| formula | space group | functional | Δn(589 nm) |
|---|---|---|---|
| ScPbRbCl₆ | P3̄1c | ML-r2SCAN+rVV10 shifted to the HSE06 gap | 0.071 |
| B₄H₈O₈Ni | Aea2 | ML-r2SCAN+U+rVV10 shifted to the HSE06 gap | 0.061 |
| HfCuRbSe₂Te | Cmcm | ML-r2SCAN shifted to the HSE06 gap | 0.79 |
| C₄H₁₂I₅N | C2/c | ML-r2SCAN+rVV10 shifted to the HSE06 gap | 1.70 |
| HfTlCsCl₆ | P3̄1c | ML-r2SCAN+U shifted to the HSE06 gap | 0.0237 |
| ScTeO₃F | P2₁/c | ML-r2SCAN+U shifted to the HSE06 gap | 0.145 |
| PbPoF₆ | P3̄1c | ML-r2SCAN+U shifted to the HSE06 gap | 0.0202 |
| BaCa2NdAlV8O26 | P21/m | ML-r2SCAN shifted to the HSE06 gap | 0.056 |
| monoclinic Al₂Lu₄O₉ | - | ML-r2SCAN shifted to the HSE06 gap | 0.0164 |
| AlCuFrF₆ | Pnma | ML-r2SCAN shifted to the HSE06 gap | 0.030 |
| O9H11Cu2N15 | P-1 | ML-r2SCAN+rVV10 shifted to the HSE06 gap | 0.48 |
| La₄LiPO₈ | P1̄ | ML-r2SCAN+U shifted to the HSE06 gap | 0.069 |
| NiCoVCaF₁₂ | P1̄ | ML-r2SCAN+U shifted to the HSE06 gap | 0.069 |
| Os₃Nb₂Rb₆Cl₂₈ | P4̄m2 | ML-r2SCAN+rVV10 shifted to the HSE06 gap | 0.132 |
| N₁₀H₈O₃ | P1̄ | ML-r2SCAN+rVV10 shifted to the HSE06 gap | 0.40 |
| KSbO₃ | Pnna | ML-r2SCAN shifted to the HSE06 gap | 0.030 |
| Li2RaSb2O7 | P31 | ML-r2SCAN shifted to the HSE06 gap | 0.0185 |
| LiRuCl5 | C2/c | ML-r2SCAN shifted to the HSE06 gap | 0.79 |
| W₄Sm₂O₁₅ | P1̄ | ML-r2SCAN shifted to the HSE06 gap | 0.072 |
| Ni₄Li₃O₈ | C2/m | ML-r2SCAN+U shifted to the HSE06 gap | 0.58 |
| W₄Ga₃In₄ScO₂₄ | I4̄ | ML-r2SCAN shifted to the HSE06 gap | 0.065 |
| AmOAt | P4/nmm | ML-r2SCAN+rVV10 shifted to the HSE06 gap | 0.249 |
| Na3Co(NO2)6 | R-3 | ML-r2SCAN+U+rVV10 shifted to the HSE06 gap | 0.159 |
| C₁₂H₁₁BrO₂ | P2₁ | ML-r2SCAN shifted to the HSE06 gap | 0.252 |